Estimates, from a fitted model

# ML-estimated lattice thermal conductivity [W/(m K)]; ML-estimated mean atomic volume [Å³]; ML-estimated melting point [kelvin]
AuAlTb is 4.41 20.6 1671
RuGe0.08Sb2Te0.92 is 1.41 24.0 1204
HfFeTe3 is 1.77 26.5 1374
CsAg3Yb2Te5 is 0.57 30.7 1193
Pr0.9Fe4Sb11.4As0.6 is 1.29 22.1 1184
RuOsSb6 is 2.58 23.4 1278
BiSnTe3 is 0.58 33.2 821
CsCuTe (P4/nmm) is 1.29 33.7 1081
Ge0.13Sb2Te0.87Ru (Im-3) is 1.33 23.7 1190
VPt0.055Ru1.045Sb is 6.1 17.70 1576
Eu0.3Ba0.7Mg2Bi2 (P-3m1) is 2.35 32.7 1192
Ti0.9642Ba0.0507Se2 is 1.82 22.3 1401
Yb0.94Ni3.6Co0.4N12.07 is 11.0 11.68 1052
Sr0.282Ca0.658Co4Sb12.07 is 1.96 22.7 1147
LuCu0.85Co0.15Sb is 3.08 20.9 1595
Fe2Ca5Sb6 is 1.49 27.1 1344
PrTiNi4 is 4.96 14.56 1429
Mg0.01Co0.99Si is 9.8 11.03 1684
Ta0.81Co0.94Rh0.06Sb is 2.77 17.73 1619
Bi2Ag2Tm2Te4S3 is 0.64 27.1 1196
Ta3GeSbSe7 is 1.43 22.7 1391
Er0.6Lu0.4AgSb2 is 1.56 23.7 1306
Ga2Ir3Ce is 7.0 17.05 2123
C8H10BrO3 (P-1) is 1.89 9.97 388